## RhIn6 (#123)
ML-DFT (r2SCAN) results
interband part of Im ε(ω) at a photon energy of 0.75 eV: 82

## La3Al4Sn2 (#12)
ML-DFT (r2SCAN) results
interband part of Im ε(ω) at a photon energy of 0.75 eV: 14.6

## LaAu2Zn6 (#123)
ML-DFT (r2SCAN) results
interband part of Im ε(ω) at a photon energy of 0.75 eV: 48.7

## LaMnIn3 (#8)
ML-DFT (r2SCAN) results
interband part of Im ε(ω) at a photon energy of 0.75 eV: 43.7

## scandium(III) telluride (#71)
ML-r2SCAN+rVV10 results
interband part of Im ε(ω) at a photon energy of 0.75 eV: 0.504

## YAl6Co6 (#71)
ML-DFT (r2SCAN) results
interband part of Im ε(ω) at a photon energy of 0.75 eV: 49.1

## BaRh5Zn3 (#63)
ML-DFT (r2SCAN) results
interband part of Im ε(ω) at a photon energy of 0.75 eV: 61

## Mg4Rh3Al (#25)
ML-DFT (r2SCAN) results
interband part of Im ε(ω) at a photon energy of 0.75 eV: 36.9

## Zr2Rh2Au (#127)
ML-DFT (r2SCAN) results
interband part of Im ε(ω) at a photon energy of 0.75 eV: 56

## Y5BiSb4 (R-3m)
ML-r2SCAN+rVV10 results
interband part of Im ε(ω) at a photon energy of 0.75 eV: 3.47

## Ag2AlCu (#65)
ML-DFT (r2SCAN) results
interband part of Im ε(ω) at a photon energy of 0.75 eV: 32.6

## Ti8C3N4 (#12)
ML-DFT (r2SCAN) results
interband part of Im ε(ω) at a photon energy of 0.75 eV: 41.3

## TiY2Ga (#99)
ML-DFT (r2SCAN) results
interband part of Im ε(ω) at a photon energy of 0.75 eV: 40.9

## Ba9CeZn3GeAu7 (#51)
ML-DFT (r2SCAN) results
interband part of Im ε(ω) at a photon energy of 0.75 eV: 37.4

## CaPtGa6 (#123)
ML-DFT (r2SCAN) results
interband part of Im ε(ω) at a photon energy of 0.75 eV: 45.5

## VAlGe (#43)
ML-DFT (r2SCAN) results
interband part of Im ε(ω) at a photon energy of 0.75 eV: 25.3

## Ca3Ru2Cu (#123)
ML-DFT (r2SCAN) results
interband part of Im ε(ω) at a photon energy of 0.75 eV: 40.3

## ScNiCuIr (#216)
ML-DFT (r2SCAN) results
interband part of Im ε(ω) at a photon energy of 0.75 eV: 49.0

## Sc2Mo2C3 (#12)
ML-DFT (r2SCAN) results
interband part of Im ε(ω) at a photon energy of 0.75 eV: 35.7

## Y2Sc2Pd3 (#19)
ML-DFT (r2SCAN) results
interband part of Im ε(ω) at a photon energy of 0.75 eV: 50.5

## MgNi4Si2 (#140)
ML-DFT (r2SCAN) results
interband part of Im ε(ω) at a photon energy of 0.75 eV: 46.8

## WRu4Ge3 (#166)
ML-DFT (r2SCAN) results
interband part of Im ε(ω) at a photon energy of 0.75 eV: 22.8

## ScZrPt2 (#63)
ML-DFT (r2SCAN) results
interband part of Im ε(ω) at a photon energy of 0.75 eV: 43.5

## Cu9BiAu2 (#46)
ML-DFT (r2SCAN) results
interband part of Im ε(ω) at a photon energy of 0.75 eV: 83

## GdMo2Pt8RhAu4 (#139)
ML-DFT (r2SCAN) results
interband part of Im ε(ω) at a photon energy of 0.75 eV: 65

## AgPdF5 (#71)
ML-DFT (r2SCAN) results
interband part of Im ε(ω) at a photon energy of 0.75 eV: 3.30

## CaRhPdSn2 (#119)
ML-DFT (r2SCAN) results
interband part of Im ε(ω) at a photon energy of 0.75 eV: 36.0

## W3Be4B4 (#139)
ML-DFT (r2SCAN) results
interband part of Im ε(ω) at a photon energy of 0.75 eV: 35.9

## Ta4ON4 (#87)
ML-r2SCAN+rVV10 results
interband part of Im ε(ω) at a photon energy of 0.75 eV: 29.4

## Y2Al2Ge (C2/c)
ML-DFT (r2SCAN) results
interband part of Im ε(ω) at a photon energy of 0.75 eV: 36.9

## Cr3OB4 (Pmmm)
ML-DFT (r2SCAN) results
interband part of Im ε(ω) at a photon energy of 0.75 eV: 35.1

## LaMnRuP2 (I-4m2)
ML-DFT (r2SCAN) results
interband part of Im ε(ω) at a photon energy of 0.75 eV: 33.0